Values estimated by a neural network for possibly hypothetical materials

## crystalline NbVC2 on amorphous ZrO2
ML-r2SCAN meta-GGA results
remark: a learned potential made the glass
unrelaxed work of separation: 1.51 J/m²

## a-HfO2/IrV interface
ML-r2SCAN meta-GGA results
remark: a learned potential made the glass
unrelaxed work of separation: 3.16 J/m²

## IrRu on amorphous Al2O3
ML-r2SCAN meta-GGA results
remark: a learned potential made the glass
unrelaxed work of separation: 1.62 J/m²

## a-HfO2/HfTi interface, interfacial oxygen 2 nm⁻²
ML-r2SCAN meta-GGA results
remark: a learned potential made the glass
unrelaxed work of separation: 4.01 J/m²

## crystalline Hf3YC4 on amorphous SiO2
ML-r2SCAN meta-GGA results
remark: a learned potential made the glass
unrelaxed work of separation: 2.84 J/m²

## a-ZrO2/In3Mn interface
ML-r2SCAN meta-GGA results
remark: a learned potential made the glass
unrelaxed work of separation: 0.50 J/m²

## CrNi on amorphous Al2O3
ML-r2SCAN meta-GGA results
remark: a learned potential made the glass
unrelaxed work of separation: 1.79 J/m²

## a-Al2O3/crystalline Nb3MoC4 interface, interfacial oxygen 7 nm⁻²
ML-r2SCAN meta-GGA results
remark: a learned potential made the glass
unrelaxed work of separation: 1.76 J/m²

## a-Al2O3/LuPt interface, interfacial oxygen 2 nm⁻²
ML-r2SCAN meta-GGA results
remark: a learned potential made the glass
unrelaxed work of separation: 3.10 J/m²

## AlLa on amorphous SiO2
ML-r2SCAN meta-GGA results
remark: a learned potential made the glass
unrelaxed work of separation: 2.12 J/m²

## a-ZrO2/largely disordered ScNi interface, interfacial oxygen 2 nm⁻²
ML-r2SCAN meta-GGA results
remark: a learned potential made the glass
unrelaxed work of separation: 4.67 J/m²

## a-Al2O3/largely disordered Al3Si interface, interfacial oxygen 2 nm⁻²
ML-r2SCAN meta-GGA results
remark: a learned potential made the glass
unrelaxed work of separation: 2.27 J/m²

## a-HfO2/HfOs interface
ML-r2SCAN meta-GGA results
remark: a learned potential made the glass
unrelaxed work of separation: 3.76 J/m²

## a-HfO2/largely disordered AlIr interface, interfacial oxygen 2 nm⁻²
ML-r2SCAN meta-GGA results
remark: a learned potential made the glass
unrelaxed work of separation: 3.90 J/m²

## a-ZrO2/largely disordered Al3Pt interface
ML-r2SCAN meta-GGA results
remark: a learned potential made the glass
unrelaxed work of separation: 2.54 J/m²

## a-HfSiO4/crystalline W3Sc interface
ML-r2SCAN meta-GGA results
remark: a learned potential made the glass
unrelaxed work of separation: 2.84 J/m²

## a-ZrO2/crystalline Mo3WN4 interface
ML-r2SCAN meta-GGA results
remark: a learned potential made the glass
unrelaxed work of separation: 2.41 J/m²

## crystalline W3ZrN4 on amorphous HfSiO4 with 4.5 O/nm² between them
ML-r2SCAN meta-GGA results
remark: a learned potential made the glass
unrelaxed work of separation: 2.81 J/m²

## a-HfSiO4/crystalline Mo3AlN4 interface, interfacial oxygen 7 nm⁻²
ML-r2SCAN meta-GGA results
remark: a learned potential made the glass
unrelaxed work of separation: 2.50 J/m²

## a-SiO2/Tc3Zr interface
ML-r2SCAN meta-GGA results
remark: a learned potential made the glass
unrelaxed work of separation: 2.07 J/m²

## a-ZrO2/AlTa interface, interfacial oxygen 4.5 nm⁻²
ML-r2SCAN meta-GGA results
remark: a learned potential made the glass
unrelaxed work of separation: 3.19 J/m²

## crystalline Nb3Au on amorphous HfSiO4
ML-r2SCAN meta-GGA results
remark: a learned potential made the glass
unrelaxed work of separation: 1.98 J/m²

## a-ZrO2/largely disordered Hf3Sb interface
ML-r2SCAN meta-GGA results
remark: a learned potential made the glass
unrelaxed work of separation: 3.77 J/m²

## a-ZrO2/crystalline Rh3HfC4 interface
ML-r2SCAN meta-GGA results
remark: a learned potential made the glass
unrelaxed work of separation: 2.40 J/m²

## crystalline Ta3AlC4 on amorphous ZrO2 with 2 O/nm² between them
ML-r2SCAN meta-GGA results
remark: a learned potential made the glass
unrelaxed work of separation: 3.70 J/m²

## a-Al2O3/CoTc interface
ML-r2SCAN meta-GGA results
remark: a learned potential made the glass
unrelaxed work of separation: 1.93 J/m²

## W3Tl on amorphous ZrO2
ML-r2SCAN meta-GGA results
remark: a learned potential made the glass
unrelaxed work of separation: 0.87 J/m²

## crystalline YC on amorphous Al2O3 with 7 O/nm² between them
ML-r2SCAN meta-GGA results
remark: a learned potential made the glass
unrelaxed work of separation: 2.32 J/m²

## a-SiO2/crystalline Ir3Sc interface
ML-r2SCAN meta-GGA results
remark: a learned potential made the glass
unrelaxed work of separation: 2.07 J/m²

## SnIr on amorphous Al2O3
ML-r2SCAN meta-GGA results
remark: a learned potential made the glass
unrelaxed work of separation: 0.50 J/m²

## a-HfO2/AlY interface
ML-r2SCAN meta-GGA results
remark: a learned potential made the glass
unrelaxed work of separation: 3.04 J/m²

## a-Al2O3/Co3Ir interface, interfacial oxygen 4.5 nm⁻²
ML-r2SCAN meta-GGA results
remark: a learned potential made the glass
unrelaxed work of separation: 1.99 J/m²